Surrogate-model predictions

- cubic Rb2TeCl6(100)/trigonal Se(10-10): surrogate r²SCAN+rVV10 work of separation 0.2 J/m^2
- P41212 SiO2(001) on F-43m BAs(100): surrogate r²SCAN+rVV10 work of separation 2.3 J/m^2
- orthorhombic Hf3AlN(001)/pyrite CuS2(100): surrogate r²SCAN+rVV10 work of separation 3.9 J/m^2
- tetragonal Mo2N(001)/orthorhombic Ba3P4(110): surrogate r²SCAN+rVV10 (remark: this method failed a lab check: work of separation) work of separation 1.4 J/m^2